Machine-learning estimates for materials that may not exist (not first-principles results)

Task: estimate the ML-r2SCAN result for Nb2CBi2 (No. 164).
Answer: imaginary dielectric function ε2 (interband only) at 5 eV 10.4

Task: estimate the ML-r2SCAN result for Mg8Ga5Pd2Au2 (No. 10).
Answer: imaginary dielectric function ε2 (interband only) at 5 eV 3.57